Estimates, from a fitted model

Among its properties, Ba$_{2}$Bi$_{2}$Ni$_{2}$O$_{8}$Zn has an ML-estimated incompressibility of 90 GPa.